Machine-learning estimates for known or invented materials (not calculations)

| formula | space group | method | bulk modulus [GPa] |
|---|---|---|---|
| Sc3GeSi3 | C2/m | ML-r2SCAN+rVV10 | 104 |
| Ir3Sn2Ge | P6/mmm | ML-r²SCAN | 177 |
| La4Fe5Al | P4/mmm | ML-r²SCAN | 54 |
| Li3TiV2O6 | C2/m | ML-r²SCAN | 130 |
| AlGaSbSeS | Imm2 | ML-r²SCAN | 30.2 |
| Na2HfMgRu2O8 | Pmma | ML-r²SCAN | 126 |
| NaTlCd2Te4 | I-42m | ML-r2SCAN+rVV10 | 31.9 |
| Y2V2Co7 | R-3c | ML-r2SCAN+U | 134 |
| CaRh2O4 | Fd-3m | ML-r²SCAN | 171 |
| B7O6N3 | Cm | ML-r2SCAN+rVV10 | 72 |
| TlTeCl3OF4 | Cm | ML-r2SCAN+rVV10 | 16.8 |
| LiTi20TaC12O11 | P31m | ML-r²SCAN | 134 |
| Co2P2O5(PoO3)2 | P2_1/m | ML-r2SCAN+U | 76 |
| TaMn2NiPd12 | Imma | ML-r²SCAN | 176 |
| LiTl3Ag2Mg2Cd2S10 | C222 | ML-r²SCAN | 53 |
| NaSrTiTaN4 | P4/nmm | ML-r²SCAN | 115 |